crystal	symmetry	case	theory	remark	result
InP–In0.5Ga0.5As0.8125P0.1875 heterointerface, coherently strained to (110)-oriented In0.625Al0.375As	-	-	ML-HSE06+SOC	this method failed a lab check	hole barrier from the first layer into the second -0.40 eV
Si2TeSe3	P42nm	(110) surface	ML-r²SCAN+rVV10	-	ionization energy 5.44 eV
Mg2RhSb5B2	P4/mbm	-	ML-r²SCAN	-	bulk modulus 77 GPa
amorphous Si45Sb11Se44	-	-	an ML model of a learned potential	-	density 3.62 g/cm³